| crystal | space group | functional | electron density of states mass [m_e] |
|---|---|---|---|
| Cs<sub>2</sub>V<sub>2</sub>O<sub>6</sub>·H<sub>2</sub>O | Pbcm, No. 57 | ML-r2SCAN | 11 |